Estimated by a model fitted to DFT

Pm-3m ScRh3(111) on Fdd2 PdF4(100) | surrogate r²SCAN+rVV10 (remark: this method failed a lab check: work of separation) | ideal work of separation 4.86 J/m^2
MoO2 (10-1) (P2_1/c) deposited on AgCoO2 (0001) (P6_3/mmc) | surrogate r²SCAN+rVV10 (remark: this method failed a lab check: work of separation) | ideal work of separation 1.27 J/m^2
K2PdCl6 (111) (Fm-3m) deposited on TaVO5 (010) (Pnma) | surrogate r²SCAN+rVV10 | ideal work of separation 0.19 J/m^2
Pnnm RuSb2(110) on F-43m GaP(110) | surrogate r²SCAN+rVV10 | ideal work of separation 0.78 J/m^2
Nb3Si2 (100) (P4/mbm) deposited on ZrO2 (11-1) (P2_1/c) | surrogate r²SCAN+rVV10 (remark: this method failed a lab check: work of separation) | ideal work of separation 2.07 J/m^2
P-3m1 SnSe2(0001) on P3121 BaZnO2(10-10) | surrogate r²SCAN+rVV10 | ideal work of separation 0.38 J/m^2
BaAg5 (10-10) (P6/mmm) deposited on AgInSe2 (110) (I-42d) | surrogate r²SCAN+rVV10 (remark: this method failed a lab check: work of separation) | ideal work of separation 1.5 J/m^2
Os(0001) on NaTaO3(010) (orthorhombic perovskite structure) | surrogate r²SCAN+rVV10 (remark: this method failed a lab check: a work of adhesion's change between two substrates) | ideal work of separation 0.95 J/m^2